Every entry in this file is a machine-learned estimate of what the listed functional would return, not a calculated or measured result. Some random noise has been added.

According to estimated HSE06, the binding energy for SiGe (F-43m) with one Pt atom in an interstitial position sitting right next to Ga on the Ge sublattice (remark: all defects neutral) equals 1.41 eV.
If you need the interstitial trapping energy (energy before capture minus energy after, neutral charge states throughout) for Li at an interstitial site trapped by a vacancy whose nearest neighbours include one Sn in Si (Fd-3m), estimated HSE06 gives 1.4 eV.
In the estimated HSE06 description of the Y_Si substitutional defect with Br on the Si sublattice as its nearest neighbour in SiGe (F-43m), the pair binding energy (neutral charge states, negative if unbound) is about 1.6 eV.
The estimated HSE06 prediction for the binding energy (cost of moving the two defects far apart, all species neutral) of a complex of an extra N atom between lattice sites and the Zn interstitial at nearest-neighbour separation in litharge-type SnO is 1.61 eV.
Next is interstitial Fe at the boundary between SiGe(001) and a film of Pd (remark: an idealized interface), where estimated r2SCAN puts the dopant segregation energy (best interface site relative to the semiconductor interior, negative if the interface is preferred) at -2.1 eV.
In the case of a complex of interstitial Fe and one S atom in an interstitial position at nearest-neighbour separation in Ge (Fd-3m), the binding energy (energy released when two neutral defects form a neutral pair) from estimated HSE06 is 1.2 eV.
When an overlayer of Ag(111) on anti-rutile-type Ti2N(101) with F at a dose of 4.4e14 cm^-2 at the buried interface (remark: not checked against measurements) is treated with estimated r2SCAN, the interfacial work of separation (both surfaces relaxed, impurity retained by the one that binds it more strongly) is about 0.8 J/m².
When a pair of adjacent defects in wurtzite ZnO comprising one B atom in an interstitial position and an extra H atom between lattice sites is treated with estimated HSE06, the pairing energy (isolated neutral defects minus neutral pair, positive if bound) is 1.79 eV.
The pair binding strength (energy by which the neutral pair lies below its separate neutral constituents) that estimated HSE06 assigns to substitutional Pd and the Se-on-Ge substitution on neighbouring sites in germanium is 1.8 eV.
The estimated r2SCAN number for the separation energy per unit area (after relaxation, impurity kept on the side that minimizes the energy) of a film of Re(0001) on Ta-ended CuAl2-type Ta2B(001) with S at an areal density of 4.0 nm^-2 at the interface (remark: not checked against measurements) is about 3.0 J/m².
Result for one Te atom in place of a host Si atom in the interfacial region of YCu5/Si(001) (remark: an idealized interface), estimated r2SCAN level, interfacial dopant segregation energy: about -1.8 eV.
